Read every value below as a machine-learned estimate of what the stated method would give, not as a calculation or measurement. Some random noise has been added.

The best-site segregation energy (interface minus semiconductor interior) for an interstitial niobium atom in the interfacial region of NiSi/SiGe (110) (remark: an idealized interface), according to surrogate DFT (r2SCAN), is -1.52 eV.
For the segregation energy per atom (most stable interface position minus a position inside the semiconductor) of one hydrogen atom in an interstitial position at the interface of Si (001) with an overlayer of Pd (remark: an idealized interface), surrogate DFT (r2SCAN) yields -1.0 eV.
For reference, the surrogate DFT (r2SCAN) best-site segregation energy (interface minus semiconductor interior) for the vanadium interstitial at the interface of TiSi on SiGe (110) (remark: an idealized interface) is about -2.4 eV.
The surrogate DFT (r2SCAN) interface segregation energy for the Zr5Ge3/SiGe (110) heterointerface hosting the Ag_i defect (remark: an idealized interface) is -1.82 eV.
Modelling one palladium atom in an interstitial position at the interface between TaGe2 and Si (001) (remark: an idealized interface) with surrogate DFT (r2SCAN), one finds that the dopant segregation energy is -1.5 eV.
In this work, the solute segregation energy (energy with the dopant at its preferred interface site less that with it in the semiconductor) for a substitutional nitrogen atom where VN (rock salt) meets Si (110) (remark: an idealized interface) at the surrogate DFT (r2SCAN) level is about -2.04 eV.
Here the dopant segregation energy (best interface site relative to the semiconductor interior, negative if the interface is preferred) for the ScGa3/Si (110) interface with a substitutional beryllium atom (remark: an idealized interface) is given by surrogate DFT (r2SCAN) as about -2.48 eV.
[surrogate DFT (r2SCAN)] The interfacial dopant segregation energy for the Y5Ge3/Si (111) heterointerface hosting substitutional zinc on the Si site (remark: an idealized interface) is -2.1 eV.
Note on one vanadium atom in an interstitial position located at the SiGe (001)/amorphous Si0.6Ca0.4O1.16N0.29 boundary (remark: an idealized interface; a learned potential made the glass): segregation energy (energy change on moving the dopant from inside the semiconductor to its most stable interface site) with surrogate DFT (r2SCAN) is -1.5 eV.
